Machine-learning estimates, not calculations

LaGa<sub>2</sub>(10-11) covered by PtIn<sub>2</sub>(111) | surrogate r2SCAN+rVV10 | interfacial work of separation 1.9 J/m^2
PbSe(110) covered by NiSi<sub>2</sub>(110) | surrogate r2SCAN+rVV10 (remark: this method failed a lab check: work of separation) | interfacial work of separation 0.77 J/m^2
Bi<sub>2</sub>MoO<sub>6</sub>(120) covered by Bi<sub>2</sub>O<sub>2</sub>Se(112) | surrogate r2SCAN+rVV10 | interfacial work of separation 0.65 J/m^2
Fm-3m Ag(100) on Pm-3m ZrIr3(111) | surrogate r2SCAN+rVV10 | interfacial work of separation 2.95 J/m^2
Cu<sub>3</sub>NbSe<sub>4</sub>(100) covered by PrCd(100) | surrogate r2SCAN+rVV10 (remark: this method failed a lab check: work of separation) | interfacial work of separation 2.15 J/m^2
Fm-3m VN(100) on C2/m Sr2Ru3O10(10-1) | surrogate r2SCAN+rVV10 | interfacial work of separation 3.18 J/m^2
Ca(100) covered by Sn(110) | surrogate r2SCAN+rVV10 | interfacial work of separation 1.84 J/m^2
TbZn(111) covered by ScNi<sub>2</sub>(111) | surrogate r2SCAN+rVV10 | interfacial work of separation 3.51 J/m^2